1. Ti3CuAu2 [Pmma]: ML-r²SCAN shear modulus μ 51 GPa